Task: estimate the ML-r2SCAN+rVV10 result for non-crystalline Si<sub>57</sub>Te<sub>18</sub>Se<sub>25</sub> (remark: a learned potential made the glass).
Answer: tensile modulus 38 GPa

Q: What does ML-DFT (r2SCAN) give for a-Co<sub>40</sub>Zr<sub>25</sub>Fe<sub>21</sub>Nb<sub>14</sub> (remark: a learned potential made the glass)?
A: The energy of formation ΔE<sub>f</sub> is 0.0 eV atom⁻¹.

Task: estimate the ML-DFT (r2SCAN) result for TeYIrS₂ (space group Cm, No. 8).
Answer: G-modulus 35 GPa

Task: estimate the ML-r2SCAN+rVV10 result for a neutral Ca-site vacancy (V<sub>Ca</sub>) in Mg<sub>5</sub>CaSb<sub>4</sub> (space group P-3m1, No. 164) (under calcium-rich conditions).
Answer: formation energy 3.6 eV